Predictions of a model fitted to DFT:

- In₀.₁₈₇₅Al₀.₈₁₂₅P₀.₈₁₂₅Sb₀.₁₈₇₅–InₓAl₁₋ₓP (x = 0.1875) heterointerface, pseudomorphic on GaP₀.₇₅Sb₀.₂₅(001): ML-HSE06 + spin-orbit coupling (remark: this method failed a lab check) hole barrier from the first layer into the second 0.55 eV